Predictions of a model fitted to DFT for possibly hypothetical materials (not first-principles results)

Calculations on Mn2SnTe2Se5 [P63/mmc] with ML-r2SCAN+rVV10 yield a Fermi-level spin polarization magnitude of 12 %.

With ML-r2SCAN+rVV10 and r2SCAN, we obtain for HgMg2S3 [Cc, no. 9] a max. longitudinal piezo coefficient e of 0.4 C/m2.

With ML-r2SCAN+rVV10 shifted to the HSE06 gap, we obtain for CdF3 [C2/m] a long-wavelength limit of the optical refractive index n_∞ of 1.7.

With ML-r2SCAN meta-GGA, we obtain for Al12Mg16Sc [I-43m, no. 217] a reflectance at 650 nm of 80 %.

Calculations on Pt5Sb2S2 [C2/m] with ML-r2SCAN meta-GGA yield a CIELAB lightness L* of 79.

Calculations on TiAlYO5 [Pbam, no. 55] with ML-r2SCAN meta-GGA yield an amorphous limit of the lattice thermal conductivity of 2.0 W m⁻¹ K⁻¹.

With ML-r2SCAN meta-GGA, we obtain for AuNi2Al4Hf4 [Cmmm, no. 65] a reflectance at 650 nm of 56 %.

Calculations on In2CoY5 [Pbam, no. 55] with ML-r2SCAN meta-GGA yield an Im ε_inter at ħω = 1.25 eV of 27.

With ML-r2SCAN meta-GGA, we obtain for GaSc2Hf2As [Pmmm, no. 47] a hyperbolic window width of 0.00 eV.

Calculations on Ga3Zn6Ti6YBa2 [I-4m2, no. 119] with ML-r2SCAN meta-GGA yield a magnetization M of 0.00 μB per atom.

Calculations on PtPd3Ca2Ge4 [P-4m2, no. 115] with ML-r2SCAN meta-GGA yield a real part of the dielectric function at 633 nm of -12.

Calculations on PtRhLaZr [Amm2, no. 38] with ML-r2SCAN meta-GGA yield a C_abs/V of a small sphere in water (700–1350 nm) of 5.7 μm²/μm³.